Here, HB₂ has an ML-estimated shear modulus of 45 GPa.